Surrogate-model predictions for materials that may not exist (not calculations):

Rb2Si3O7 (P63/mmc), (21-30) surface, from the bulk band edges by ML-HSE06 => ionization potential 6.85 eV
Mg2YO3 (Immm) by ML-r2SCAN => ΔE_f -2.90 eV atom⁻¹
BaCaAuZn (Amm2) by ML-r2SCAN => plasma frequency 3.52 eV
K7NbAs4 (Pmn21), interstitial K, in the growth that favours it most by ML-r²SCAN+rVV10 with HSE06 band edges (remark: further charges may be stable) => E_form (E_F at midgap) 0.26 eV
Ni2In–Ge(001) interface by ML-r²SCAN with HSE06 band edges (remark: this method failed a lab check) => n-type barrier height 0.57 eV
OInGe (P3m1) by ML-r2SCAN => plasma frequency 4.45 eV
BaTiTeO6 (P21/c), (101) surface by ML-r2SCAN => surface energy per unit area 0.80 J m⁻²
bilayer Pd2HfSe2 by ML-r²SCAN+rVV10 (remark: this method failed a lab check) => ideal work of separation 0.401 J m⁻²